largely disordered Be3Ni/amorphous HfO2, with 7 O/nm² at the interface by ML-r²SCAN (remark: a learned potential made the glass) → ideal work of separation with unrelaxed surfaces 3.84 J m⁻²
AlTc/amorphous Al2O3, with 7 O/nm² at the interface by ML-r²SCAN (remark: a learned potential made the glass) → ideal work of separation with unrelaxed surfaces 2.62 J m⁻²
crystalline Tc on amorphous ZrO2 by ML-r²SCAN (remark: a learned potential made the glass) → ideal work of separation with unrelaxed surfaces 2.41 J m⁻²
LaZr/amorphous Al2O3 by ML-r²SCAN (remark: a learned potential made the glass) → ideal work of separation with unrelaxed surfaces 2.88 J m⁻²
crystalline Nb3Ru on amorphous HfO2 with 7 O/nm² between them by ML-r²SCAN (remark: a learned potential made the glass) → ideal work of separation with unrelaxed surfaces 3.02 J m⁻²
Ti3Lu/amorphous ZrO2, with 4.5 O/nm² at the interface by ML-r²SCAN (remark: a learned potential made the glass) → ideal work of separation with unrelaxed surfaces 4.33 J m⁻²
AgTi/amorphous HfSiO4 by ML-r²SCAN (remark: a learned potential made the glass) → ideal work of separation with unrelaxed surfaces 1.09 J m⁻²
largely disordered TiZn/amorphous ZrO2, with 7 O/nm² at the interface by ML-r²SCAN (remark: a learned potential made the glass) → ideal work of separation with unrelaxed surfaces 3.74 J m⁻²